Pd5Sn7 [I4mm] was studied in ML-r2SCAN meta-GGA, where its resistivity times mean free path along worst axis equals 26.7 ×10⁻¹⁶ Ω m².

YIr<sub>6</sub>B<sub>5</sub> [C2/m, No. 12] was studied in ML-r2SCAN meta-GGA, where its colour CIELAB (L*) equals 75.6.

Within ML-r2SCAN meta-GGA, CaLaCuSn [F-43m, No. 216] is found to have a reflectance (633 nm) of 48.4 %.

MgCuSn6Ru6 [Cmme] was studied in ML-r2SCAN meta-GGA, where its resistivity times mean free path along worst axis equals 47.4 ×10⁻¹⁶ Ω m².